film of fluorite-type PtIn₂ (110) on tetragonal CuGaSe₂ (110); ML-r²SCAN+rVV10 with HSE06 band edges (remark: this method failed a lab check); Schottky barrier Φn: 0.6 eV
film of trigonal TiSe₂ (0001) on monoclinic V₂O₅ (001); ML-r²SCAN+rVV10 with HSE06 band edges (remark: this method failed a lab check); Schottky barrier Φn: 0.4 eV
film of cubic Ir (100) on perovskite YScO₃ (100); ML-r²SCAN+rVV10 with HSE06 band edges (remark: this method failed a lab check); Schottky barrier Φn: 3.1 eV
film of rhombohedral Pt₃Te₄ (0001) on trigonal AgScSe₂ (0001), fit 2; ML-r²SCAN+rVV10 with HSE06 band edges (remark: this method failed a lab check); Schottky barrier Φn: 1.5 eV